Neural-network predictions.

Hf3WAl3Si2 (space group P-62m) by ML-r2SCAN → bulk elastic modulus 150 GPa
MnCr6N2 (space group I4mm) by ML-r2SCAN → bulk elastic modulus 128 GPa
InS (space group Pnnm) by ML-r2SCAN → bulk elastic modulus 29.4 GPa
La16HfAl3Bi4Te8 (space group P4/mmm) by ML-r2SCAN+D4 → bulk elastic modulus 54 GPa
Ta15Cu15B2C3 (space group P-6c2) by ML-r2SCAN → bulk elastic modulus 209 GPa
ZrSi3Pd4Pt4 (space group I4/mmm) by ML-PBEsol → bulk elastic modulus 216 GPa
ordered YSe0.25Te0.75 (space group Cmmm) by ML-r2SCAN+rVV10 → bulk elastic modulus 69 GPa
Ti4V3SiRh20 (space group P4/mmm) by ML-PBEsol → bulk elastic modulus 273 GPa
Rb2UI7 (space group Cc) by ML-r2SCAN+rVV10 → bulk elastic modulus 11.0 GPa
Er6MnBi2 (space group P-62m) by ML-r2SCAN+rVV10 → bulk elastic modulus 61 GPa
Hf6Sc3Ta3Nb3N16 (space group R-3m) by ML-r2SCAN → bulk elastic modulus 284 GPa
Nb3SnMnBeSi2 (space group C2/m) by ML-r2SCAN → bulk elastic modulus 160 GPa
Eu2InHO3ClF (space group P-3m1) by ML-r2SCAN+rVV10 → bulk elastic modulus 57 GPa
VAg (space group P4/mmm) by ML-r2SCAN → bulk elastic modulus 110 GPa
CoAu2Al6 (space group Immm) by ML-PBEsol → bulk elastic modulus 119 GPa
Li2PdO2F (space group C2/m) by ML-r2SCAN+U → bulk elastic modulus 94 GPa
Zr6OZn (space group R-3) by ML-r2SCAN → bulk elastic modulus 112 GPa
Ca5Au2Zn (space group I4/mcm) by ML-r2SCAN → bulk elastic modulus 35.9 GPa
Y3PTe2 (space group C2/m) by ML-r2SCAN+rVV10 → bulk elastic modulus 73 GPa
ZrTa2Te2As2O17 (space group P-1) by ML-r2SCAN → bulk elastic modulus 62 GPa
C4H3BrN2 (space group P21/c) by ML-r2SCAN+rVV10 → bulk elastic modulus 12.9 GPa
MgHfAg2 (space group Fm-3m) by ML-r2SCAN → bulk elastic modulus 104 GPa
Mg3ZnBeO5 (space group Pmna) by ML-r2SCAN+U → bulk elastic modulus 176 GPa
MgC (space group Pmmn) by ML-r2SCAN → bulk elastic modulus 89 GPa
Ag3Al (space group Pm-3m) by ML-r2SCAN → bulk elastic modulus 109 GPa
HfCu4Ag (space group F-43m) by ML-r2SCAN → bulk elastic modulus 160 GPa
ScAl2TePd2S8 (space group P-42m) by ML-r2SCAN+rVV10 → bulk elastic modulus 54 GPa
Ba8P15TcO47Cl (space group P1) by ML-r2SCAN → bulk elastic modulus 42.2 GPa
MgHgGe2Ag4 (space group I-4) by ML-r2SCAN → bulk elastic modulus 73 GPa
Cs6Sn4Ge8O21 (space group C2/m) by ML-r2SCAN → bulk elastic modulus 30.7 GPa
LiY4Al3 (space group R-3m) by ML-r2SCAN → bulk elastic modulus 57 GPa
Si4Te5Se3 (space group P21/c) by ML-r2SCAN → bulk elastic modulus 8.9 GPa